| crystal | symmetry | case | functional | result |
|---|---|---|---|---|
| monoclinic Y2(GeN2)3 | C2/m | (100) slab, from the bulk band edges | ML-HSE | ionization potential 5.33 eV |
| monoclinic Ag5Ga2 | C2/c | (201) slab | ML-r2SCAN+rVV10 | workfunction 4.47 eV |
| sodium chloride (100) (Fm-3m) covered by yttrium platinum antimonide (110) (F-43m) | - | - | ML-r2SCAN+rVV10 with HSE06 band edges | valence band step from NaCl to YPtSb 5.12 eV |
| Sn2NiPd3 | P4mm | - | ML-r²SCAN | plasma frequency 4.67 eV |